Machine-learning estimates, not calculations

At the ML-predicted HSE06 level, an extra F atom between lattice sites and substitutional Ag on the Ga site side by side in β-Ga2O3 shows a neutral complex dissociation energy of 0.88 eV.
According to ML-HSE06, a single Ga atom replacing Si adjacent to substitutional Ge on the C site in 4H-SiC has a defect-pair binding energy for Ga_Si(-1) + Ge_C(+1) → Ga_Si–Ge_C(0) of 0.79 eV.
At the ML-HSE06 level, a vanadium interstitial defect complexed with a Na interstitial defect in Si shows an E_bind for Naᵢ¹⁺ + vanadiumᵢ⁰ + e⁻ -> (Naᵢ-vanadiumᵢ)⁰ (energy cost of separating the pair) of 0.57 eV.
According to ML-HSE06, the 1NN complex of one Li atom in an interstitial position with the Na interstitial in monoclinic HfO2 has a complex binding energy for total charge +2 of -0.07 eV.
According to ML-estimated HSE06, a Ca_Si substitution beside aluminum substituting for silicon in α-quartz SiO2 (P3221) has a binding energy (positive if they attract) (Al_Si(-1) + Ca_Si(-2) → Al_Si–Ca_Si(-3)) of -1.99 eV.
According to estimated HSE06, Mo on Al's site next to Zn on Al's site in wurtzite AlN (P63mc) has a binding energy associated with Mo_Al(0) + Zn_Al(-1) → Mo_Al–Zn_Al(-1) of 0.14 eV.